Approximate values from a learned model for possibly hypothetical materials (not first-principles results):

ML-r2SCAN+U predicts that CaV2O4 [C2221, No. 20] has a magnetisation of 0.000 T.

ML-r2SCAN+rVV10 gives SiP [R-3m] (at 300 K) a lattice thermal conductivity (c) of 4.8 W/(m K).

ML-r²SCAN predicts that Ba3Ir2Ag2Zn4 [P-3m1] has a reflectance (650 nm) of 51.7 %.

ML-r2SCAN+rVV10 predicts that K3Re2NCl10 [I4/mmm, No. 139] has a cohesive energy with spin-orbit coupling of 3.66 eV/atom.

ML-r2SCAN+U gives Pu3Zn3InBiF24 [I-4m2, No. 119] a distance to the next conduction band of its spin of 0.03 eV.

ML-r2SCAN+rVV10 predicts that TaNb2Te2Se4 [C2/m] has a reflectance (550 nm) of 34.4 %.

ML-r²SCAN gives SrAg7Al5 [Imm2, No. 44] a reflectance (450 nm) of 65.7 %.

ML-r²SCAN gives Ca6Zn2CoPd2 [Aea2, No. 41] a spin polarisation at Fermi level of -2 %.